Estimates only: a machine-learned model predicted what each named method would give, and no value below is a calculation or measurement. Some random noise has been added.

As for an interface between Rh and SiGe(001) containing interstitial Hf (remark: an idealized interface), the segregation energy (minimum dopant energy over interface sites minus its energy within the semiconductor) with ML-DFT (r2SCAN) comes out at -4.8 eV.
Estimated dopant segregation energy (best interface site relative to the semiconductor interior, negative if the interface is preferred) for interstitial Ta in the interfacial region of ScTaO4/Si(001) (remark: an idealized interface; a learned potential made the glass) (ML-DFT (r2SCAN)): about -0.74 eV.
In the ML-DFT (r2SCAN) description of a single Nb interstitial placed at the ZrSi2 (C49)-on-Ge(001) interface (remark: an idealized interface), the interface segregation energy is about -2.8 eV.
When a single B interstitial at the Hf5Ge3/Si(001) interface (remark: an idealized interface) is treated with ML-DFT (r2SCAN), the dopant segregation energy (best interface site relative to the semiconductor interior, negative if the interface is preferred) is -3.4 eV.
The ML-DFT (r2SCAN) number for the interface segregation energy of Zr5Ge3 on Si(110) with substitutional B at the interface (remark: an idealized interface) is -1.6 eV.
The ML-DFT (r2SCAN) number for the solute segregation energy (energy with the dopant at its preferred interface site less that with it in the semiconductor) of the Bi-on-Si substitution at the interface between Mo and SiGe(001) (remark: an idealized interface) is -1.2 eV.
The ML-DFT (r2SCAN) prediction for the segregation energy (best interface site versus semiconductor bulk, negative values favour pile-up) of the Ti interstitial at the boundary between SiGe(110) and a film of Ru2Si (remark: an idealized interface) is -2.38 eV.
The ML-DFT (r2SCAN) value of the bulk-to-interface transfer energy (dopant energy at the best interface site minus that in the semiconductor) for a single Al interstitial at the boundary between SiGe(110) and a film of Er2Pt (remark: an idealized interface) is about -2.50 eV.
Based on ML-DFT (r2SCAN), the interface segregation energy (referenced to the dopant inside the semiconductor, negative if the best interface site attracts it) for substitutional As placed at the Lu3Si5-on-Si(111) interface (remark: an idealized interface) is estimated at -0.8 eV.
Based on ML-DFT (r2SCAN), the segregation energy (best interface site versus semiconductor bulk, negative values favour pile-up) for the C-on-Si substitution at the interface of Si(001) with an overlayer of Cu (fcc) (remark: an idealized interface) is estimated at -0.57 eV.
Applied to Ru at an interstitial site sitting between the Er5Si3 film and the Si(001) surface (remark: an idealized interface), ML-DFT (r2SCAN) gives the dopant segregation energy (best interface site relative to the semiconductor interior, negative if the interface is preferred) as about -2.7 eV.
